Values estimated by a neural network for known or invented materials (not first-principles results)

We ran ML-DFT-r2SCAN on cubic RhInTe in F4̄3m and found that its estimated E_gap with SO coupling is 0.00 eV.

When orthorhombic LiAgPbBr₄ in Imma is calculated with ML-DFT-HSE06, the estimated E_gap with SO coupling is 3.24 eV.

We ran ML-DFT-r2SCAN on Cu8GaAl2 in C2/m and found that its estimated E_gap with SO coupling is 0.00 eV.

We ran ML-DFT-HSE06 on Sr2SnTiO6 in P4mm and found that its estimated E_gap with SO coupling is 4.23 eV.

We ran ML-DFT-r2SCAN on MnO4 in P4/mcc and found that its estimated E_gap with SO coupling is 0.05 eV.

When orthorhombic CsLiCu₂Cl₄ in I222 is calculated with ML-DFT-HSE06, the estimated E_gap with SO coupling is 4.09 eV.

When tetragonal HfScNbO₆ in P4₂nm is calculated with ML-DFT-r2SCAN, the estimated E_gap with SO coupling is 3.37 eV.

When tetragonal Hf₃Ni₄Sb₂As₂ in I4̄2m is calculated with ML-DFT-r2SCAN, the estimated E_gap with SO coupling is 0.59 eV.

When orthorhombic Sr₄PI₃ in Cmmm is calculated with ML-DFT-HSE06, the estimated E_gap with SO coupling is 0.09 eV.

We ran ML-r2SCAN+rVV10 on monoclinic ScTaS₄ in C2/m and found that its estimated E_gap with SO coupling is 0.21 eV.

We ran ML-DFT-r2SCAN on tetragonal Tc₂NiSi₂ in P4/mbm and found that its estimated E_gap with SO coupling is 0.00 eV.

We ran ML-DFT-HSE06 on TaH10C4ORe2Cl3 in P1 and found that its estimated E_gap with SO coupling is 2.71 eV.

When monoclinic CaY₂Cr₃Sn₃S₁₈ in Cc is calculated with ML-DFT-HSE06, the estimated E_gap with SO coupling is 1.71 eV.

We ran ML-DFT-r2SCAN on trigonal Hf₃BaAs₂N₂ in P3m1 and found that its estimated E_gap with SO coupling is 0.00 eV.

When orthorhombic Rb₄NaBr₅ in Immm is calculated with ML-r2SCAN+rVV10, the estimated E_gap with SO coupling is 4.55 eV.

We ran ML-DFT-r2SCAN on cubic VMg in Pm3̄m and found that its estimated E_gap with SO coupling is 0.01 eV.

When cubic HfCrRuMg in F4̄3m is calculated with ML-DFT-r2SCAN, the estimated E_gap with SO coupling is 0.01 eV.

We ran ML-DFT-r2SCAN on Y2GeAs3 in C222 and found that its estimated E_gap with SO coupling is 0.00 eV.

When rhombohedral Li₂NiTi₃O₈ in R3̄m is calculated with ML-DFT-HSE06, the estimated E_gap with SO coupling is 3.85 eV.

We ran ML-DFT-HSE06 on triclinic Na₄WO₂N₂ in P1̄ and found that its estimated E_gap with SO coupling is 3.60 eV.

When tetragonal LaAcZnO₄ in I4mm is calculated with ML-DFT-HSE06, the estimated E_gap with SO coupling is 3.62 eV.

When orthorhombic SrZnBiF in Cmc2₁ is calculated with ML-r2SCAN+rVV10, the estimated E_gap with SO coupling is 0.11 eV.

We ran ML-DFT-r2SCAN on Ca6Pd5Zn in Immm and found that its estimated E_gap with SO coupling is 0.00 eV.

We ran ML-DFT-HSE06 on triclinic Mn₁₉H₁₆ClVO in P1̄ and found that its estimated E_gap with SO coupling is 0.83 eV.

When CaRhGeO6 in P-31c is calculated with ML-DFT-r2SCAN, the estimated E_gap with SO coupling is 0.27 eV.

We ran ML-DFT-r2SCAN on TlIn21BBr7F18 in P213 and found that its estimated E_gap with SO coupling is 1.93 eV.

When orthorhombic Fe₂NiTe₄ in Pnma is calculated with ML-DFT-HSE06, the estimated E_gap with SO coupling is 0.04 eV.

When tetragonal Bi₂TaS in P4/mmm is calculated with ML-DFT-r2SCAN, the estimated E_gap with SO coupling is 0.00 eV.

We ran ML-DFT-r2SCAN on tetragonal Hf₂Mg₄InSi₃ in P4̄m2 and found that its estimated E_gap with SO coupling is 0.00 eV.

When tetragonal Li₂OsSi in I4/mmm is calculated with ML-DFT-r2SCAN, the estimated E_gap with SO coupling is 0.00 eV.

We ran ML-r2SCAN+rVV10 on C10H10I2HgN6O2 in P-1 and found that its estimated E_gap with SO coupling is 1.83 eV.

When Am3O4At in P4/mmm is calculated with ML-DFT-r2SCAN, the estimated E_gap with SO coupling is 0.00 eV.